Machine-learning estimates, not calculations

According to ML-estimated r2SCAN+rVV10, orthorhombic PdSi(011)/orthorhombic IrGe(011) has a work of separation of 3.5 J/m².
According to ML-estimated r2SCAN+rVV10, Tl₂PtCl₆ (111) with a NdMg₂ (111) overlayer (remark: this method failed a lab check: work of separation) has a work of separation of 2.22 J/m².
At the ML-estimated r2SCAN+rVV10 level, CsCl-type ErMg(111)/cubic MgAu(110) shows a work of separation of 2.16 J/m².
According to ML-estimated r2SCAN+rVV10, hexagonal Be(10$\bar{1}$1)/orthorhombic V$_3$B$_4$(001) has a work of separation of 4.12 J/m².
At the ML-estimated r2SCAN+rVV10 level, Cmcm CaAg(010) on P63/mmc Zn(0001) shows a work of separation of 1.54 J/m².
At the ML-estimated r2SCAN+rVV10 level, Pmn21 TaIrTe4(001) on Fm-3m NaBr(110) (remark: this method failed a lab check: work of separation) shows a work of separation of 0.21 J/m².
According to ML-estimated r2SCAN+rVV10, cubic NaBr(110)/orthorhombic Sb$_2$Se$_3$(100) has a work of separation of 0.24 J/m².
At the ML-estimated r2SCAN+rVV10 level, face-centered cubic Al(111)/layered hexagonal MgMoN$_2$(0001) (remark: this method failed a lab check: work of separation) shows a work of separation of 1.55 J/m².
At the ML-estimated r2SCAN+rVV10 level, rhombohedral CaPtF$_6$(01$\bar{1}$2)/SiO$_2$(101) (I$\bar{4}$2d) shows a work of separation of 1.48 J/m².
At the ML-estimated r2SCAN+rVV10 level, CoAl(110)/MgAl$_2$O$_4$(001) (spinel structure) (remark: this method failed a lab check: a work of adhesion's change between two substrates) shows a work of separation of 0.74 J/m².
At the ML-estimated r2SCAN+rVV10 level, hexagonal NbSe$_2$(0001)/hexagonal Sr(0001) shows a work of separation of 2.18 J/m².
According to ML-estimated r2SCAN+rVV10, tetragonal TiAl(110)/inverse perovskite Ti$_3$InN(110) has a work of separation of 3.23 J/m².
At the ML-estimated r2SCAN+rVV10 level, trigonal Ag$_2$F(01$\bar{1}$1)/tetragonal NbP(103) shows a work of separation of 1.45 J/m².
At the ML-estimated r2SCAN+rVV10 level, CuAu-type NbIr(110)/orthorhombic ZnCl$_2$(100) (remark: this method failed a lab check: work of separation) shows a work of separation of 1.48 J/m².
At the ML-estimated r2SCAN+rVV10 level, P-3m1 Sb2Te(0001) on P-6m2 GaSe(0001) (remark: this method failed a lab check: work of separation) shows a work of separation of 0.21 J/m².
At the ML-estimated r2SCAN+rVV10 level, Cu(111) on Ta2B(101) (CuAl2 structure) (remark: this method has passed no lab check, and failed one on pairs that react) shows a work of separation of 3.91 J/m².
According to ML-estimated r2SCAN+rVV10, tetragonal NbAs(001)/orthorhombic LaBO$_3$(101) (remark: this method failed a lab check: work of separation) has a work of separation of 1.05 J/m².
At the ML-estimated r2SCAN+rVV10 level, Fddd TiSi2(001) on Fm-3m Li2Se(111) (remark: this method failed a lab check: work of separation) shows a work of separation of 0.57 J/m².
At the ML-estimated r2SCAN+rVV10 level, CuInS₂ (110) with a Cu₂ZnGeS₄ (110) overlayer shows a work of separation of 0.77 J/m².
According to ML-estimated r2SCAN+rVV10, P213 RhSi(110) on I41/amd HfSiO4(100) (remark: this method failed a lab check: work of separation) has a work of separation of 0.81 J/m².
At the ML-estimated r2SCAN+rVV10 level, trigonal TiSe$_2$(0001)/rhombohedral AgScO$_2$(0001) (remark: this method failed a lab check: work of separation) shows a work of separation of 0.99 J/m².
At the ML-estimated r2SCAN+rVV10 level, orthorhombic SrCaGe(100)/hexagonal perovskite Ba$_5$Ta$_4$O$_{15}$(0001) shows a work of separation of 1.07 J/m².
At the ML-estimated r2SCAN+rVV10 level, cubic VH$_2$(110)/hexagonal Ho(0001) shows a work of separation of 2.84 J/m².
At the ML-estimated r2SCAN+rVV10 level, MgCu2-type YPt$_2$(110)/D03 LaMg$_3$(100) shows a work of separation of 3.1 J/m².
At the ML-estimated r2SCAN+rVV10 level, orthorhombic NiSi(011)/orthorhombic Na$_2$PtO$_2$(011) (remark: this method failed a lab check: work of separation) shows a work of separation of 1.63 J/m².
At the ML-estimated r2SCAN+rVV10 level, tetragonal NbAs(001)/CsCl-type HoMg(100) shows a work of separation of 3.42 J/m².
According to ML-estimated r2SCAN+rVV10, Al(001)/MgWO$_4$($\bar{1}$11) (wolframite structure) (remark: this method failed a lab check: a work of adhesion's change between two substrates) has a work of separation of 1.26 J/m².
According to ML-estimated r2SCAN+rVV10, tetragonal Mo$_3$B$_2$(110)/TaN(10$\bar{1}$1) (P$\bar{6}$m2) has a work of separation of 4.54 J/m².
According to ML-estimated r2SCAN+rVV10, bct In(110)/cation-ordered rock-salt Li$_3$NbO$_4$(110) (remark: this method failed a lab check: work of separation) has a work of separation of 0.51 J/m².
According to ML-estimated r2SCAN+rVV10, orthorhombic FeAl$_3$Si$_2$(110)/orthorhombic RbO(011) (remark: this method failed a lab check: work of separation) has a work of separation of 0.42 J/m².
According to ML-estimated r2SCAN+rVV10, tetragonal Co$_2$B(110)/hexagonal MoC(10$\bar{1}$0) has a work of separation of 5.42 J/m².
According to ML-estimated r2SCAN+rVV10, monoclinic Gd$_3$BiO$_3$(001)/orthorhombic BaCl$_2$(001) has a work of separation of 0.74 J/m².